Surrogate-model predictions for known or invented materials.

Calculations on CaAs (calcium arsenide) (space group P-62m) with ML-r²SCAN yield an imaginary dielectric function ε2 (interband only) at 1.5 eV of 1.32.
With ML-r²SCAN, we obtain for CrY2P (space group P4/mmm) an imaginary dielectric function ε2 (interband only) at 1.5 eV of 14.6.
With ML-r²SCAN+rVV10, we obtain for SnGe8Bi2Sb6P15 (space group Pm-3m) an imaginary dielectric function ε2 (interband only) at 1.5 eV of 50.8.
Calculations on Zr6Al2Zn5Fe6Ni5 (space group P63/mmc) with ML-r²SCAN yield an imaginary dielectric function ε2 (interband only) at 1.5 eV of 30.4.